## HoRu₄B₄ (I4₁/acd)
ML-r2SCAN results
volume-normalized absorption cross section of a small nanosphere in water (700–1350 nm): 3.3 μm²/μm³

## YCoSb2 (P4/nmm)
ML-r2SCAN results
ΔEf with SOC: -0.6 eV atom⁻¹

## Fe₂O(O₂)₂ (Imm2)
ML-r2SCAN+U shifted to the HSE06 gap results
birefringence at 589 nm: 0.8

## LaInSe₃ (R3)
ML-r2SCAN results
ρ: 5.7 g/cm³

## YMgIn (P-62m)
ML-r2SCAN results
longitudinal acoustic velocity: 4.9 km s⁻¹

## SrLaCuSeS2 (Cmcm)
ML-r2SCAN+rVV10 results
bulk modulus: 47 GPa

## C₄H₆CuO₆ (P2₁2₁2₁)
ML-r2SCAN+U+rVV10 results
Young's modulus of elasticity: 34 GPa

## Ba2Mg2GeSi (P-3m1)
ML-r2SCAN results
lowest of the three principal unscreened plasma energies: 1.0 eV